Estimates from a network trained on simulations for known or invented materials (not first-principles results):

[ML-r²SCAN+rVV10] C27H29NO6Sc (P1, #1): conduction-band effective mass = 13.6 mₑ
[ML-DFT-r2SCAN] Ac6WO12 (actinium tungsten oxide) (R-3, #148): conduction-band effective mass = 6.7 mₑ
[ML-r²SCAN+rVV10] C17H16Cl2O4S (P-1, #2): conduction-band effective mass = 9.0 mₑ
[ML-DFT-r2SCAN] Ba6Mn25Te27 (P-4m2): conduction-band effective mass = 1.56 mₑ
[ML-DFT-r2SCAN] Mg2TaN3 (magnesium tantalum nitride) (Fddd, #70): conduction-band effective mass = 0.40 mₑ
[ML-DFT-r2SCAN] Li7NpO6 (lithium neptunium oxide) (R3, #146): conduction-band effective mass = 20.5 mₑ
[ML-DFT-r2SCAN] TiCO4 (I4_1/a, #88): conduction-band effective mass = 5.1 mₑ
[ML-r²SCAN+rVV10] GaAl2SiN5 (Pm, #6): conduction-band effective mass = 0.52 mₑ
[ML-r²SCAN+U] CeCuCl6 (cerium copper chloride) (P2/c, #13): conduction-band effective mass = 20.4 mₑ
[ML-DFT-r2SCAN] KH3As4O12 (P1, #1): conduction-band effective mass = 0.54 mₑ
[ML-DFT-r2SCAN] PbGe12Si11O48 (C2, #5): conduction-band effective mass = 0.94 mₑ
[ML-r²SCAN+rVV10] Sc3SrGe3Te10 (P-1, #2): conduction-band effective mass = 0.79 mₑ
[ML-DFT-r2SCAN] Y2MoO6 (C2/c): conduction-band effective mass = 9.0 mₑ
[ML-r²SCAN+rVV10] K3IrI6 (P21/c): conduction-band effective mass = 1.43 mₑ
[ML-r²SCAN+rVV10] Rb2(C6HO4Cl2)2(C6H2O4Cl2)·6H2O (P-1, #2): conduction-band effective mass = 4.9 mₑ
[ML-DFT-r2SCAN] TbSrO2Cl (Cmcm, #63): conduction-band effective mass = 0.53 mₑ
[ML-r²SCAN+U] V2In4Fe8BaO24 (P-3m1, #164): conduction-band effective mass = 5.8 mₑ
[ML-r²SCAN+rVV10] C25H20N2O8 (P1): conduction-band effective mass = 10.0 mₑ
[ML-r²SCAN+U] Nb2Fe8Ni3Ba2O22 (C2/m, #12): conduction-band effective mass = 4.4 mₑ
[ML-r²SCAN+rVV10] Cs2Ce2US6 (cesium cerium uranium sulfide) (I4/m, #87): conduction-band effective mass = 7.9 mₑ
[ML-r²SCAN+rVV10] NaLiY2S4 (sodium lithium yttrium sulfide) (Imma, #74): conduction-band effective mass = 0.51 mₑ
[ML-r²SCAN+rVV10] C6H4ICu2N5 (Cc, #9): conduction-band effective mass = 5.7 mₑ
[ML-r²SCAN+rVV10] CaB2Se6 (Cmce, #64): conduction-band effective mass = 1.11 mₑ
[ML-r²SCAN+U+rVV10] FrHgI3 (francium mercury iodide) (P6_3/mmc, #194): conduction-band effective mass = 0.35 mₑ
[ML-r²SCAN+rVV10] BaSrBeTe3 (barium strontium beryllium telluride) (Pnma, #62): conduction-band effective mass = 0.48 mₑ
[ML-DFT-r2SCAN] RbCsSbH5O6 (P-1, #2): conduction-band effective mass = 0.51 mₑ
[ML-DFT-r2SCAN] Nd3Al9Si2Pb10O32 (C2, #5): conduction-band effective mass = 0.67 mₑ
[ML-r²SCAN+U] K2MnO8P2 (P4bm, #100): conduction-band effective mass = 9.4 mₑ
[ML-DFT-r2SCAN] CaGd2O4 (calcium gadolinium oxide) (Pnma, #62): conduction-band effective mass = 1.00 mₑ
[ML-DFT-r2SCAN] Ca2TiZn5O10 (calcium titanium zinc oxide) (C2/c, #15): conduction-band effective mass = 0.86 mₑ
[ML-DFT-r2SCAN] Nd5As2O10Cl (C2/m, #12): conduction-band effective mass = 0.99 mₑ
[ML-DFT-r2SCAN] Ag5YS4 (silver yttrium sulfide) (Immm, #71): conduction-band effective mass = 0.196 mₑ